# ML estimates for known or invented materials

With ML-GW (G₀W₀@r2SCAN), we obtain for C17H18O4 [Cc] a predicted E_g of 5.66 eV. With ML-HSE06 hybrid DFT, we obtain for NaTaWN4 [I-4] a predicted E_g of 2.91 eV. With ML-HSE06 hybrid DFT, we obtain for NaNpO(PO4) [C2/c] a predicted E_g of 3.44 eV. Calculations on Mg2(CH2Te2N)(BTe3) [P21] with ML-HSE06 hybrid DFT yield a predicted E_g of 1.50 eV. With ML-HSE06 hybrid DFT, we obtain for Cd5Hg13Te18 [P31c] a predicted E_g of 0.42 eV. Calculations on LiGeAsTe [Pca21] with ML-HSE06 with spin-orbit coupling yield a predicted E_g of 1.45 eV. Calculations on AuAsTe [Pnma] with ML-HSE06 hybrid DFT yield a predicted E_g of 0.00 eV. With ML-HSE06 hybrid DFT, we obtain for PbAl2Cl8 [P1] a predicted E_g of 5.44 eV. Calculations on PtInAl [F-43m] with ML-HSE06 hybrid DFT yield a predicted E_g of 0.00 eV. With ML-HSE06 hybrid DFT, we obtain for Cu2PdTi2O7 [Cmcm] a predicted E_g of 1.89 eV. With ML-HSE06 hybrid DFT, we obtain for Zn4MnO5 [Cm] a predicted E_g of 1.70 eV. With ML-HSE06 hybrid DFT, we obtain for Sr24ZrTi7O40 [I-4m2] a predicted E_g of 4.38 eV.